compound; symmetry; method; conduction spin splitting [meV]
Al₂(SeO₃)₃·6H₂O; P6̄2c; ML-r2SCAN+SOC; 0.0
UC₁₀O₂Br₂H₁₀F₄; P1̄; ML-r2SCAN+SOC; 0.0
K₅In₄I₉; I4/mmm; ML-r2SCAN+SOC; 0.0
Fr₃TlCl₆; P2₁/c; ML-r2SCAN+SOC; 0.0
ordered InAs₀.₆P₀.₄; Cmc2₁; ML-r2SCAN+SOC; 0.0
C2H8Cl5Ca2N; P21/c; ML-r2SCAN+SOC; 0.0
BaMg2(PO4)2; P-3; ML-r2SCAN+SOC; 0.0
C₃₆H₂₆P₈; P1̄; ML-r2SCAN+SOC; 0.0
Ta₃SeRu₄Cl₃; P3m1; ML-r2SCAN+SOC; 7.1
ordered K₀.₇₅Cs₀.₂₅Br; I4/mmm; ML-r2SCAN+SOC; 0.0
Rb2SrSnCl6; P21/c; ML-r2SCAN+SOC; 0.0
NH₄(H₃AsO₄)(H₂AsO₄); P1̄; ML-r2SCAN+SOC; 0.0